{"compound": "scandium titanium nitride Sc2TiN3", "space_group": "P-6m2, No. 187", "system": "Sc–N exchange defect, charge: 0", "method": "ML-DFT-r2SCAN", "energy to exchange two nearby atoms [eV]": 11.67}
{"compound": "Ti2MnAuPd2Ga2", "space_group": "P-4m2, No. 115", "method": "ML-DFT-r2SCAN", "estimated band gap [eV]": 0.00}